ML estimates for possibly hypothetical materials (not simulated directly)

With ML-r2SCAN, we obtain for a neutral magnesium-site vacancy (V<sub>Mg</sub>) in Mg<sub>8</sub>Si<sub>8</sub>C<sub>8</sub>S<sub>3</sub>O<sub>9</sub> [No. 164] (magnesium chemical potential at its upper limit) a formation enthalpy of 4.56 eV.
Calculations on TlRhP<sub>2</sub>O<sub>7</sub> [No. 156] with ML-r²SCAN+U yield a rigidity modulus of 47.7 GPa.
With ML-r²SCAN+rVV10, we obtain for ordered Mg<sub>0.75</sub>Zn<sub>0.75</sub>Cd<sub>0.5</sub>BeTe<sub>3</sub> [No. 2] (temperature: 300) an average LTC at 300 K excluding isotope scattering, from r2SCAN Boltzmann transport calculations of 5.5 W m⁻¹ K⁻¹.
With an ML model of a dielectric-dependent hybrid+SOC, we obtain for the interface of BaTiO<sub>3</sub> with Ca<sub>x</sub>Pb<sub>1−x</sub>ZrO<sub>3</sub> (x = 0.5), strained to LaYO<sub>3</sub> (001) (remark: this method failed a lab check) a valence band lineup (first layer measured from the second layer) of -0.37 eV.
Calculations on Ir (100)/1L-BiOBr with ML-r²SCAN+rVV10 with HSE06 band edges (remark: this method failed a lab check) yield a barrier height Φ<sub>Bn</sub> of -0.27 eV.
Calculations on NiGa<sub>4</sub>Se<sub>7</sub> [No. 164] with ML-HSE06 with spin-orbit coupling where it matters yield an electron band mass of 0.46 m0.
With ML-r2SCAN, we obtain for Zr<sub>3</sub>GaC<sub>2</sub> [No. 194] an average linear thermal expansion coefficient at 300 K of 6.8 ×10⁻⁶ K⁻¹.
With ML-r2SCAN, we obtain for melt-quenched amorphous Ta<sub>2</sub>O<sub>5</sub>-La<sub>2</sub>O<sub>3</sub> (molar ratio 66:34) (remark: a learned potential made the glass) a dielectric constant κ (static) of 20.0.
Calculations on the LiCl (100)/MgSe (100) heterojunction with ML-r²SCAN+rVV10 with HSE06 band edges yield a valence band lineup (film measured from the substrate) of -3.06 eV.
With ML-HSE06, we obtain for MnAlSiO5 [Pnnm] an ε<sub>inf</sub> of 3.08.
With ML-r²SCAN+rVV10 with HSE06 band edges, we obtain for the RbIO<sub>3</sub> (11-20)/SrMg<sub>2</sub>Sb<sub>2</sub> (0001) heterojunction a valence band lineup (film measured from the substrate) of -3.36 eV.
With ML-HSE06, we obtain for Tl<sub>2</sub>ZrCl<sub>6</sub> (331) [No. 225] (from the bulk band edges) an ionisation energy of 7.92 eV.
Calculations on BaCrO<sub>4</sub> [No. 141] with ML-PBEsol+U (remark: without LO-TO splitting) yield a highest optical phonon frequency at Γ of 936 1/cm.
With ML-vdW-DF3-opt2, we obtain for GaSiAsS [No. 187] a predicted band-gap energy of 0.75 eV.
Calculations on the interface of GaN with MgS<sub>1−x</sub>Se<sub>x</sub> (x = 0.0625), strained to GaAs (110) with ML-HSE06+SOC (remark: this method failed a lab check) yield a valence band lineup (first layer measured from the second layer) of 1.30 eV.
Calculations on a-Fe<sub>49</sub>Li<sub>29</sub>Ga<sub>22</sub> with ML-r2SCAN (remark: a learned potential made the glass) yield a gravimetric density of 5.47 g/cm³.